Estimates for ideal, clean interfaces

P4/mmm NbIr(101)/P21/c MoO2(100)
functional: ML-predicted r2SCAN+rVV10
work of interfacial separation: 3.14 J/m2

P-6m2 ZrTe(11-20)/P63/mmc Ti(0001)
functional: ML-predicted r2SCAN+rVV10
work of interfacial separation: 2.72 J/m2

Fd-3m Bi2Ru2O7(110)/Pm-3m LaPd3(110)
functional: ML-predicted r2SCAN+rVV10
work of interfacial separation: 2.4 J/m2

Pm-3m ScAl3(110) on P63/mmc Ti(10-10)
functional: ML-predicted r2SCAN+rVV10
work of interfacial separation: 3.4 J/m2

P4/nmm ZrSiS(001)/F-43m TiCoSb(100)
functional: ML-predicted r2SCAN+rVV10
remark: this method failed a lab check: work of separation
work of interfacial separation: 1.57 J/m2

Pm-3m YbPd(111)/Fddd RuAl2(001)
functional: ML-predicted r2SCAN+rVV10
remark: this method failed a lab check: work of separation
work of interfacial separation: 3.13 J/m2

Fm-3m Ir2P(111) on Fm-3m Ag(110)
functional: ML-predicted r2SCAN+rVV10
work of interfacial separation: 2.33 J/m2

P63/mmc Ru(10-10) on Pnma TlAgTe(100)
functional: ML-predicted r2SCAN+rVV10
remark: this method failed a lab check: work of separation
work of interfacial separation: 1.89 J/m2

P63/mmc V2AlC(0001)/Pmn21 Cu2CdSiSe4(010)
functional: ML-predicted r2SCAN+rVV10
remark: this method failed a lab check: work of separation
work of interfacial separation: 2.55 J/m2

P6/mmm YSi2(10-10) on Pnnm CrB4(101)
functional: ML-predicted r2SCAN+rVV10
work of interfacial separation: 2.22 J/m2

Fm-3m HfO2(111)/Fm-3m PbSe(100)
functional: ML-predicted r2SCAN+rVV10
work of interfacial separation: 0.56 J/m2

I4/mcm Zr2Ni(101) on Fm-3m CoSi2(110)
functional: ML-predicted r2SCAN+rVV10
work of interfacial separation: 3.96 J/m2

Fm-3m LuS(100)/F-43m BN(111)B
functional: ML-predicted r2SCAN+rVV10
remark: this method failed a lab check: work of separation
work of interfacial separation: 2.46 J/m2

P63/mmc Tm(0001)/P63/mcm Hf5Ge3(10-11)
functional: ML-predicted r2SCAN+rVV10
work of interfacial separation: 2.86 J/m2

P63/mmc Ta2AlC(0001)/Pm-3m MgPd(110)
functional: ML-predicted r2SCAN+rVV10
work of interfacial separation: 3.59 J/m2

Al(111) on BaO(110) (rock salt structure)
functional: ML-predicted r2SCAN+rVV10
remark: this method failed a lab check: a work of adhesion's change between two substrates
work of separation (WoS): 1.44 J/m2